Approximate values: calculated results with some random noise added.

Applied to C interstitial migration in rhombohedral lithium tantalate (R3c, 2- charge state) (remark: The lowest form's or the saddle's largest moves, in the smaller cell and then in HSE06, add up to over 0.8 Å, so HSE06's value is less sure), approximate HSE06 gives the three-dimensional migration energy as about 1.23 eV.
The three-dimensional migration energy for Br interstitial migration in tetragonal strontium titanate (I4/mcm, 1+ charge state) (remark: The lowest form's or the saddle's largest moves, in the smaller cell and then in HSE06, add up to over 0.8 Å, so HSE06's value is less sure), according to approximate r2SCAN, is 0.99 eV.
Going by approximate r2SCAN, the migration barrier within the (1 0 0) plane for H migration by the interstitial mechanism in ZrO2 (P21/c, monoclinic, charge -1) should be about 1.5 eV.
Note on B migration by the interstitial mechanism in Si2N2O (Cmc21, orthorhombic, charge -1): migration barrier within the (0 0 1) plane with approximate HSE06 is about 3.5 eV.
Based on approximate HSE06, the three-dimensional migration energy for Au interstitial migration in monoclinic hafnium oxide (P2_1/c, 3+ charge state) is estimated at 3.49 eV.
Checked the approximate r2SCAN three-dimensional migration energy for Cr interstitial migration in zinc-blende ZnSe (F-43m, 2+ charge state, unpaired electrons: 4) and got 0.08 eV.
Approximate HSE06 three-dimensional migration energy for Fe migration by the interstitial mechanism in GaAs (F-43m, zinc-blende, charge +1, unpaired electrons: 3) (remark: The search reached its limit of time before it had tried every likely hop, so a lower path is likelier than usual): 0.8 eV.
System: P migration by the vacancy mechanism in SiC (P63mc, 4H, on Si's site, paired with a vacancy of Si, charge +1) (remark: The program warned of excitonic_instability at the lowest form or on the highest hop, so an electronic state may not be the lowest; At the highest saddle the closed shell isn't the lowest electronic state; If the spin changes on the way, to 2 unpaired electrons, the barrier in r2SCAN could be as low as 5.53 eV; If the spin changes on the way, to 2 unpaired electrons, the barrier in HSE06 could be as low as 6.24 eV); functional: approximate HSE06; migration barrier within the (0 0 1) plane: about 6.38 eV.
Evaluating the three-dimensional migration energy for In interstitial migration in bixbyite yttrium oxide (Ia-3, 3+ charge state) with approximate HSE06 gives 1.38 eV.
For Ga interstitial migration in bulk 2H-molybdenum disulfide (P6_3/mmc, 1+ charge state) (remark: r2SCAN's barrier changed by -0.12 eV from the smaller supercell to the larger, so it may not be converged in the cell's size), the approximate r2SCAN migration barrier within the (0 0 1) plane is about 1.64 eV.
Density functional theory with approximate r2SCAN puts the barrier to migration in the [1 1 0] direction for migration of the Hf_Ge–V_Ge pair in rutile germanium dioxide (P4_2/mnm, 4- charge state) at 3.04 eV.
For the migration barrier within the (0 0 1) plane of Li interstitial migration in 4H-silicon carbide (P6_3mc, 1+ charge state), approximate HSE06 yields 1.73 eV.
The entry for migration of the Ti_Al–V_Al pair in zinc-blende aluminum arsenide (F-43m, 2- charge state) records the approximate HSE06 three-dimensional migration energy as about 1.54 eV.
The approximate r2SCAN result for the three-dimensional migration energy of In migration by the vacancy mechanism in BN (F-43m, zinc-blende, on B's site, paired with a vacancy of B, charge -3) is about 3.2 eV.
The entry for Ta interstitial migration in hexagonal boron nitride (P6_3/mmc, 2+ charge state, unpaired electrons: 3) records the approximate r2SCAN migration barrier within the (0 0 1) plane as 1.7 eV.
Within approximate r2SCAN, the migration barrier within the (0 0 1) plane for migration of the Pt_Ta–V_Ta pair in WC-type tantalum nitride (P-6m2) comes to about 3.48 eV.
Density functional theory with approximate r2SCAN puts the three-dimensional migration energy for B migration by the vacancy mechanism in GaAs (F-43m, zinc-blende, on Ga's site, paired with a vacancy of Ga, charge -3) at 3.18 eV.
